Estimates, from a fitted model

# ML-estimated band gap E_g [eV]; ML-estimated atomic volume [Å³]
Tm5O4(SO3)2Cl3, 4.91, 15.4
Ba2Zr4.2Hf1.8BCl17, 1.58, 25
K2LiGaP1.4As0.6, 1.65, 24
CsYHg0.9Zn0.1Se3, 2.47, 31
K3TbGe2O7, 4.83, 16.6
K4Cu9(AsS3)4, 2.06, 21
CeAs2N2O8, 3.37, 15.8
PrBiO3, 2.70, 16.0
Mg0.26Mn0.74SnC2, 1.50, 14.0
KY2NbO6 (potassium yttrium niobium oxide), 4.22, 14.0
Cu2ZnSn0.7Si0.3S4, 1.77, 19.4
TaNSe (P21/c, monoclinic), 0.97, 17.8
Rb2Pd0.05Pb0.95IBr5, 1.79, 37
EuScW2O9, 3.75, 13.1
S0.3O0.7, 4.14, 17.2
thallic sulfide (Tl2S3) (Ia-3, cubic), 1.69, 26
Nb2HfSe5 (niobium hafnium selenide), 0.41, 21
SrSn(SbO4)2, 3.46, 14.0
TaBr0.05Cl4.95, 3.37, 27
Ge0.8Si0.2Sn, 0.42, 28
Pb0.9Ba0.1S (lead barium sulfide), 0.93, 27
Cd0.03Al0.93Te0.07As0.97, 2.12, 23
Li0.2K0.8AsSe2, 1.77, 28
K3Sb2Br9, 2.48, 36
Li2CdSi0.96In0.04S4, 3.64, 21
AlSF, 4.52, 15.6
FeAsSe0.25Te0.75, 0.30, 17.5
Ba4Si3Se9Br2 (P63), 2.71, 31
Ge0.95Ba0.05S (Pnma, orthorhombic), 1.66, 22
LaP0.9V0.1O4, 4.27, 13.1
Sr5NbAs5, 0.97, 29
Rb2PdBr5.4O0.6, 1.21, 31